# Learned estimates of DFT results for materials that may not exist

Q: What does ML-r2SCAN+U give for rhombohedral Ca2ZnNpO6 [R-3, No. 148]?
A: The energy of formation is -2.9 eV/atom.

Task: estimate the ML-r2SCAN+rVV10 result for Cu2CdSiS4(010) [Pmn21] on top of PrOBr(001) [P4/nmm] (remark: this method failed a lab check).
Answer: work of separation 0.3 J/m²

Task: estimate the ML-r2SCAN+rVV10 result for Sn(110) [I41/amd] on top of Rb2Te(111) [Fm-3m], coincidence cell 2 (remark: this method failed a lab check).
Answer: work of separation 0.4 J/m²

Task: estimate the ML-r2SCAN result for the amorphous SiO2/In3Mo interface (remark: a learned potential made the glass; this method failed a lab check).
Answer: effective work function 4.1 eV

Task: estimate the ML-r2SCAN result for orthorhombic CaYNb2S7 [Imma, No. 74].
Answer: estimated band gap 0.0 eV

Q: What does ML-r2SCAN give for monoclinic potassium gallium sulfate (20-1) [C2/m, No. 12] (from the bulk band edges)?
A: The ionization energy is 8.4 eV.

Q: What does ML-r2SCAN give for tetragonal SrInRhO4 [P4122, No. 91]?
A: The hole mass is 5 m_e.

Q: What does ML-HSE06 give for SrRu(AlO3)2 [R-3c]?
A: The estimated band gap is 2.1 eV.